| Crystal | Symmetry | Method | Remark | Result |
|---|---|---|---|---|
| HfScBiCaS6 | Pc | ML-HSEsol | - | high-frequency dielectric constant ε∞ 7.70 |
| InCd4Eu | F-43m | ML-DFT (r2SCAN) | - | bulk modulus 47.1 GPa |
| Cd(0001) in contact with ZnTiO3(0001) (ilmenite structure) | - | ML-r2SCAN+rVV10 with HSE06 band edges | - | n-type SBH 1.71 eV |
| Gd5Ru2Al2 | P212121 | ML-DFT (r2SCAN) | - | predicted electronic band gap 0.00 eV |
| Pd(001) in contact with K-terminated KMgF3(001) (cubic perovskite structure) | - | ML-r2SCAN+rVV10 with HSE06 band edges | - | n-type SBH 5.69 eV |
| LaScO3/Na0.5Ag0.5TaO3 heterojunction on Ca0.5Pb0.5Zr0.75Ti0.25O3(001) | - | an ML model of a dielectric-dependent hybrid + SOC | this method failed a lab check | conduction band offset (Na0.5Ag0.5TaO3 relative to LaScO3) -2.28 eV |
| Ce2N2Te | I4/mmm | ML-r2SCAN+rVV10 | - | ΔEf -1.86 eV atom⁻¹ |
| ScPbSbSe4 | P4_2/m | ML-DFT (r2SCAN) | - | predicted electronic band gap 1.20 eV |
| monolayer MoSi2N4 on Td-MoTe2 | - | ML-r2SCAN+rVV10 | - | rigid work of separation 0.27 J/m^2 |
| Fe8TaTi3(10-10) surface | P3m1 | ML-RPBE | - | RPBE-calculated adsorption energy E_ads for OH -1.86 eV |
| Fe3Rh2 | Immm | ML-DFT (r2SCAN) | - | plasma frequency ωp 5.19 eV |
| Sn2ThO6(10-11) surface | P-31m | ML-DFT (r2SCAN) | - | VBM depth below vacuum 6.93 eV |